Pt₂NiGa in Im-3m | ML-DFT-r2SCAN (remark: without LO-TO splitting) | highest zone-center phonon frequency 219 cm-1
ZnGa₂TiO₆ in P2₁/c | ML-r²SCAN+U (remark: without LO-TO splitting) | highest zone-center phonon frequency 768 cm-1
MnIn2GaO6 in P-6m2 | ML-r²SCAN+U (remark: without LO-TO splitting) | highest zone-center phonon frequency 688 cm-1
LiBrO₃ in P4₂/n | ML-DFT-r2SCAN (remark: without LO-TO splitting) | highest zone-center phonon frequency 863 cm-1
Ba₃Nb₂O₇ in R-3m | ML-DFT-r2SCAN (remark: without LO-TO splitting) | highest zone-center phonon frequency 657 cm-1
Cu16FeIn7O32 in C2 | ML-r²SCAN+U (remark: without LO-TO splitting) | highest zone-center phonon frequency 655 cm-1
Ca₂Sc₂O₅ in Ima2 | ML-PBE0 (remark: without LO-TO splitting) | highest zone-center phonon frequency 729 cm-1
Y2SiO4Se in Pbcm | ML-DFT-r2SCAN (remark: without LO-TO splitting) | highest zone-center phonon frequency 986 cm-1
Ti2Ni2Hg3Ir6W in P3m1 | ML-DFT-r2SCAN (remark: without LO-TO splitting) | highest zone-center phonon frequency 294 cm-1
TaSbO₄ in Pbcn | ML-DFT-r2SCAN (remark: without LO-TO splitting) | highest zone-center phonon frequency 915 cm-1
NiF2 in Fm-3m | ML-PBE0 (remark: without LO-TO splitting) | highest zone-center phonon frequency 418 cm-1
C₁₃H₁₀CrO₅ in P-1 | ML-DFT-r2SCAN (remark: without LO-TO splitting) | highest zone-center phonon frequency 3167 cm-1
Ag₂HgSiS₄ in I-4 | ML-DFT-r2SCAN (remark: without LO-TO splitting) | highest zone-center phonon frequency 492 cm-1
Pb10H8MnN6O4Se2 in P-1 | ML-r²SCAN+rVV10 (remark: without LO-TO splitting) | highest zone-center phonon frequency 3141 cm-1
KCu2H3Se2O10 in C2/m | ML-DFT-r2SCAN (remark: without LO-TO splitting) | highest zone-center phonon frequency 3479 cm-1
BiCoSeO6 in P-31c | ML-r²SCAN+U (remark: without LO-TO splitting) | highest zone-center phonon frequency 721 cm-1
Ba3Sn2O7 in P-4m2 | ML-DFT-r2SCAN (remark: without LO-TO splitting) | highest zone-center phonon frequency 685 cm-1
niobium oxide phosphate in Cc | ML-DFT-r2SCAN (remark: without LO-TO splitting) | highest zone-center phonon frequency 1163 cm-1
InPSe2O2 in C2 | ML-r²SCAN+rVV10 (remark: without LO-TO splitting) | highest zone-center phonon frequency 1067 cm-1
LiCrPt₂S₆ in C2 | ML-r²SCAN+rVV10 (remark: without LO-TO splitting) | highest zone-center phonon frequency 382 cm-1
Al₁₆In₄Cu₂Pd₇ in P-1 | ML-DFT-r2SCAN (remark: without LO-TO splitting) | highest zone-center phonon frequency 361 cm-1
InSiS3 in C2/m | ML-r²SCAN+rVV10 (remark: without LO-TO splitting) | highest zone-center phonon frequency 568 cm-1
HfMnPd₃Pt₃ in C2/c | ML-DFT-r2SCAN (remark: without LO-TO splitting) | highest zone-center phonon frequency 215 cm-1
HfTiPdCu in P4mm | ML-DFT-r2SCAN (remark: without LO-TO splitting) | highest zone-center phonon frequency 264 cm-1
MgAg6Au in P4/mmm | ML-DFT-r2SCAN (remark: without LO-TO splitting) | highest zone-center phonon frequency 205 cm-1
CoPdF6 in R-3 | ML-r²SCAN+U (remark: without LO-TO splitting) | highest zone-center phonon frequency 564 cm-1
Ba₃CaS₄ in P4/n | ML-r²SCAN+rVV10 (remark: without LO-TO splitting) | highest zone-center phonon frequency 265 cm-1
Ag5(PO4)Te in P4/nmm | ML-DFT-r2SCAN (remark: without LO-TO splitting) | highest zone-center phonon frequency 1012 cm-1
Hf₄MgZnNi₂O₁₂ in P1 | ML-r²SCAN+U (remark: without LO-TO splitting) | highest zone-center phonon frequency 708 cm-1
trinickel bis(arsenate) in Cmce | ML-r²SCAN+U (remark: without LO-TO splitting) | highest zone-center phonon frequency 857 cm-1
manganous ferrite in Pc | ML-r²SCAN+U (remark: without LO-TO splitting) | highest zone-center phonon frequency 692 cm-1
CsDyZnS₃ in Cmcm | ML-r²SCAN+rVV10 (remark: without LO-TO splitting) | highest zone-center phonon frequency 338 cm-1